Ca5Sc12Ti2Al2Fe4O6 (No. 160) by ML-r2SCAN+U → normalized volume derivative of the magnetic moment, (V/M)(dM/dV) 1.51
Ru5O3 (Cccm) by ML-r²SCAN → normalized volume derivative of the magnetic moment, (V/M)(dM/dV) 5.02
V6Mg5Ga (Cmmm) by ML-r²SCAN → normalized volume derivative of the magnetic moment, (V/M)(dM/dV) 1.56
Mn4Au2GeN (No. 164) by ML-r²SCAN → normalized volume derivative of the magnetic moment, (V/M)(dM/dV) 0.58